| Crystal | Theory | Remark | Form. energy [eV per atom] |
|---|---|---|---|
| amorphous Ga16Ge6Te78 | ML-r2SCAN+D3 | a learned potential made the glass | -0.05 |
| amorphous Ge<sub>12</sub>Si<sub>27</sub>Sb<sub>14</sub>Se<sub>47</sub> | ML-r2SCAN+D3 | a learned potential made the glass | -0.16 |
| amorphous Ga<sub>11</sub>As<sub>21</sub>Sb<sub>20</sub>S<sub>48</sub> | ML-r2SCAN+D3 | a learned potential made the glass | -0.24 |
| amorphous Si<sub>0.59</sub>Al<sub>0.2</sub>Y<sub>0.21</sub>O<sub>1.588</sub>N<sub>0.138</sub> | ML-r²SCAN | a learned potential made the glass | -2.97 |
| amorphous Si62Mg26Y12 oxide | ML-r²SCAN | a learned potential made the glass | -3.03 |
| amorphous Ge<sub>23</sub>Se<sub>27</sub>S<sub>50</sub> | ML-r2SCAN+D3 | a learned potential made the glass | -0.15 |
| amorphous (MgO)<sub>0.717</sub>(Al<sub>2</sub>O<sub>3</sub>)<sub>0.156</sub>(SiO<sub>2</sub>)<sub>0.127</sub> | ML-r²SCAN | a learned potential made the glass | -2.93 |
| amorphous Ge<sub>0.49</sub>Ti<sub>0.41</sub>Y<sub>0.1</sub>O<sub>1.418</sub>N<sub>0.355</sub> | ML-r²SCAN | a learned potential made the glass | -2.25 |
| amorphous (SiO<sub>2</sub>)<sub>0.56</sub>(SrO)<sub>0.28</sub>(MgO)<sub>0.16</sub> | ML-r²SCAN | a learned potential made the glass | -3.07 |
| amorphous Ge<sub>24</sub>Si<sub>17</sub>Se<sub>59</sub> | ML-r2SCAN+D3 | a learned potential made the glass | -0.26 |
| amorphous Si<sub>10</sub>Sb<sub>37</sub>Te<sub>41</sub>S<sub>12</sub> | ML-r2SCAN+D3 | a learned potential made the glass | -0.06 |
| amorphous Ge<sub>15</sub>Te<sub>23</sub>Se<sub>62</sub> | ML-r2SCAN+D3 | a learned potential made the glass | -0.05 |
| amorphous Ga<sub>9</sub>Si<sub>14</sub>Se<sub>77</sub> | ML-r2SCAN+D3 | a learned potential made the glass | -0.25 |
| amorphous (SiO<sub>2</sub>)<sub>0.693</sub>(Y<sub>2</sub>O<sub>3</sub>)<sub>0.242</sub>(Al<sub>2</sub>O<sub>3</sub>)<sub>0.065</sub> | ML-r²SCAN | a learned potential made the glass | -3.27 |
| amorphous Ti63Al37 oxide | ML-r²SCAN | a learned potential made the glass | -2.92 |
| amorphous Sb57Al26Ta17 oxynitride with 14% N | ML-r²SCAN | a learned potential made the glass | -2.08 |
| amorphous (SiO<sub>2</sub>)<sub>0.71</sub>(Al<sub>2</sub>O<sub>3</sub>)<sub>0.252</sub>(Sc<sub>2</sub>O<sub>3</sub>)<sub>0.039</sub> | ML-r²SCAN | a learned potential made the glass | -3.02 |
| amorphous Ga<sub>6</sub>Ge<sub>9</sub>Sb<sub>13</sub>Te<sub>72</sub> | ML-r2SCAN+D3 | a learned potential made the glass | 0.00 |
| amorphous (Ga<sub>2</sub>O<sub>3</sub>)<sub>0.504</sub>(MgO)<sub>0.347</sub>(La<sub>2</sub>O<sub>3</sub>)<sub>0.091</sub>(Y<sub>2</sub>O<sub>3</sub>)<sub>0.058</sub> | ML-r²SCAN | a learned potential made the glass | -2.62 |
| amorphous S87La10Ta3 oxynitride with 35% N | ML-r²SCAN | a learned potential made the glass | -1.65 |
| amorphous Si<sub>0.42</sub>Y<sub>0.35</sub>Sc<sub>0.23</sub>O<sub>1.223</sub>N<sub>0.325</sub> | ML-r²SCAN | a learned potential made the glass | -2.99 |
| amorphous As<sub>24</sub>Sb<sub>49</sub>Te<sub>22</sub>Se<sub>5</sub> | ML-r2SCAN+D3 | a learned potential made the glass | 0.02 |
| amorphous Si<sub>0.72</sub>Y<sub>0.28</sub>O<sub>1.724</sub>N<sub>0.091</sub> | ML-r²SCAN | a learned potential made the glass | -3.04 |
| amorphous Si57Al39Ti4 oxynitride with 10% N | ML-r²SCAN | a learned potential made the glass | -2.77 |
| amorphous (Al<sub>2</sub>O<sub>3</sub>)<sub>0.626</sub>(SrO)<sub>0.374</sub> | ML-r²SCAN | a learned potential made the glass | -3.18 |
| amorphous Ga<sub>6</sub>Ge<sub>14</sub>Te<sub>80</sub> | ML-r2SCAN+D3 | a learned potential made the glass | 0.03 |
| amorphous Ge<sub>0.64</sub>Y<sub>0.36</sub>O<sub>1.56</sub>N<sub>0.173</sub> | ML-r²SCAN | a learned potential made the glass | -2.49 |
| amorphous Ti53Si47 oxynitride with 20% N | ML-r²SCAN | a learned potential made the glass | -2.52 |
| amorphous Si93Y7 oxide | ML-r²SCAN | a learned potential made the glass | -2.97 |
| amorphous Si<sub>26</sub>Sb<sub>21</sub>Se<sub>25</sub>S<sub>28</sub> | ML-r2SCAN+D3 | a learned potential made the glass | -0.35 |
| amorphous Sr39Si33Al28 oxide | ML-r²SCAN | a learned potential made the glass | -3.17 |
| amorphous (SiO<sub>2</sub>)<sub>0.734</sub>(La<sub>2</sub>O<sub>3</sub>)<sub>0.266</sub> | ML-r²SCAN | a learned potential made the glass | -3.29 |